Estimates for ideal, clean interfaces

Within estimated r²SCAN+rVV10, tetragonal Hf₃Ge₂(100) on a cubic KH(110) substrate (remark: this method failed a lab check: work of separation) is found to have a work of separation W_sep of 1.02 J m-2.